Task: estimate the ML-r2SCAN with HSE06 band edges result for a Co$_2$Si/Ge(111) stack (remark: this method failed a lab check).
Answer: electron barrier height 0.59 eV

Task: estimate the ML-r2SCAN with HSE06 band edges result for a VPt$_2$/ZnS(001) stack (remark: this method failed a lab check).
Answer: electron barrier height 1.28 eV

Task: estimate the ML-r2SCAN with HSE06 band edges result for RhO2 on c-BN(001) (remark: this method failed a lab check).
Answer: electron barrier height 4.38 eV

Task: estimate the ML-r2SCAN with HSE06 band edges result for a Ca$_5$Ag$_3$/InAlP$_2$(001) stack (remark: this method failed a lab check).
Answer: electron barrier height 0.71 eV

Q: What does ML-r2SCAN with HSE06 band edges give for a PtSi/3C-SiC(001) stack (remark: this method failed a lab check)?
A: The electron barrier height is 0.60 eV.

Task: estimate the ML-r2SCAN with HSE06 band edges result for a Pt$_3$Zn/β-Ga$_2$O$_3$(100) stack (remark: this method failed a lab check).
Answer: electron barrier height 0.76 eV

Q: What does ML-r2SCAN with HSE06 band edges give for a Ni$_3$Sb/O-terminated diamond(111) stack (remark: this method failed a lab check)?
A: The electron barrier height is 3.88 eV.

Task: estimate the ML-r2SCAN with HSE06 band edges result for RhTe on GaN(10-10) (remark: this method failed a lab check).
Answer: electron barrier height 1.40 eV

Task: estimate the ML-r2SCAN with HSE06 band edges result for a MoPt$_2$Si$_3$/AlN(000$\bar{1}$) stack (remark: this method failed a lab check).
Answer: electron barrier height 2.11 eV

Q: What does ML-r2SCAN with HSE06 band edges give for a ZrH/SiGe(001) stack (remark: this method failed a lab check)?
A: The electron barrier height is 0.48 eV.

Q: What does ML-r2SCAN with HSE06 band edges give for a Ti$_2$Pd$_3$/AlGaSb$_2$(001) stack (remark: this method failed a lab check)?
A: The electron barrier height is 0.50 eV.

Q: What does ML-r2SCAN with HSE06 band edges give for a TaCr$_2$/AlGaN$_2$(000$\bar{1}$) stack (remark: this method failed a lab check)?
A: The electron barrier height is 1.55 eV.

Q: What does ML-r2SCAN with HSE06 band edges give for a Nb$_3$Pb/BAs(110) stack (remark: this method failed a lab check)?
A: The electron barrier height is 1.40 eV.

Q: What does ML-r2SCAN with HSE06 band edges give for a CuAl/α-Ga$_2$O$_3$(11$\bar{2}$0) stack (remark: this method failed a lab check)?
A: The electron barrier height is 0.11 eV.

Task: estimate the ML-r2SCAN with HSE06 band edges result for a ReB$_2$/Si(001) stack, with Ge segregated at the interface (remark: this method failed a lab check).
Answer: electron barrier height 0.45 eV

Q: What does ML-r2SCAN with HSE06 band edges give for a PtSn$_4$/GaN(0001) stack (remark: this method failed a lab check)?
A: The electron barrier height is 1.03 eV.

Q: What does ML-r2SCAN with HSE06 band edges give for LaTe on In2AsP(110) (remark: this method failed a lab check)?
A: The electron barrier height is -0.14 eV.

Q: What does ML-r2SCAN with HSE06 band edges give for RhPb on 4H-SiC(000-1) (remark: this method failed a lab check)?
A: The electron barrier height is 1.32 eV.

Task: estimate the ML-r2SCAN with HSE06 band edges result for WIr on GaN(000-1) (remark: this method failed a lab check).
Answer: electron barrier height 1.29 eV

Task: estimate the ML-r2SCAN with HSE06 band edges result for GdB6 on c-BN(110) (remark: this method failed a lab check; 4f levels left out).
Answer: electron barrier height 2.12 eV

Q: What does ML-r2SCAN with HSE06 band edges give for MgCu2 on Si(001), with segregated F (remark: this method failed a lab check)?
A: The electron barrier height is 0.44 eV.

Task: estimate the ML-r2SCAN with HSE06 band edges result for a TiSb$_2$/GaN(0001) stack (remark: this method failed a lab check).
Answer: electron barrier height 0.46 eV

Q: What does ML-r2SCAN with HSE06 band edges give for a Pd$_5$B$_2$/N-terminated diamond(110) stack (remark: this method failed a lab check)?
A: The electron barrier height is 2.17 eV.

Q: What does ML-r2SCAN with HSE06 band edges give for Ag3Sb on GaAs(110) (remark: this method failed a lab check)?
A: The electron barrier height is 0.84 eV.